CuZn2GaS4 (I-42m), Fe on Zn's site, in the growth that favours it most | ML-r²SCAN with HSE06 band edges (remark: further charges may be stable) | ΔHf (EF = E_VBM + Eg/2): 0.08 eV